Machine-learning estimates, not calculations

Calculations on the Be_i-Mn_i pair in monoclinic HfO2 with ML-HSE06 yield a binding energy with the Fermi level at mid-gap of -0.1 eV. Calculations on the C_O-V_Ga pair in beta-Ga2O3 (space group C2/m) with ML-estimated HSE06 yield a charge-conserving binding energy for C_O(+4) + v_Ga(+1) → C_O–v_Ga(+5) of 6.91 eV.